These calculated values have been blurred a little, so none is exact.

According to approximate r2SCAN+rVV10 with HSE06 band edges, the valence offset (film less substrate) for P6322 BaAl2O4(0001) on Pmc21 AlGaN2(010) [wurtzite (10-10)] equals -1.10 eV.
In approximate r2SCAN+rVV10 with HSE06 band edges, the valence offset (film less substrate) associated with α-CaF2 (111)/thortveitite-type In2Si2O7 (110) is -2.14 eV.
If you need the valence offset (film less substrate) for tetragonal AgAuF4 (110)/trigonal Si3N4 (10-10), approximate r2SCAN+rVV10 with HSE06 band edges gives 0.09 eV.
We consider cubic ScPdSb (110)/orthorhombic La2TiO5 (001), for which the approximate r2SCAN+rVV10 with HSE06 band edges valence offset (film less substrate) is 3.9 eV.
Estimated valence offset (film less substrate) for trigonal SrMg2N2 (0001)/rhombohedral B6As (0001) (approximate r2SCAN+rVV10 with HSE06 band edges): 0.4 eV.
Checked the approximate r2SCAN+rVV10 with HSE06 band edges valence offset (film less substrate) for I-42m Cu2CdGeTe4(103) on R3m MoS2(0001) and got about 1.2 eV.
The approximate r2SCAN+rVV10 with HSE06 band edges result for the valence offset (film less substrate) of orthorhombic Y3GaO6 (110)/orthorhombic TaVO5 (100) is about 0.72 eV.
Density functional theory with approximate r2SCAN+rVV10 with HSE06 band edges puts the valence offset (film less substrate) for monoclinic Y2GeO5 (20-1)/trigonal HfSe2 (0001) at about -2.94 eV.
The value we adopt for the approximate r2SCAN+rVV10 with HSE06 band edges valence offset (film less substrate) of orthorhombic ZnSiN2 (010)/cubic BeSe (100) is -0.86 eV.
System: I-42m NiSi3P4(102) on P21/m ZrS3(001); functional: approximate r2SCAN+rVV10 with HSE06 band edges; valence offset (film less substrate): about 0.94 eV.
Within the approximate r2SCAN+rVV10 with HSE06 band edges approximation, the valence offset (film less substrate) for R3m RbIO3(11-20) on Fm-3m PbSe(110) takes the value about -2.61 eV.
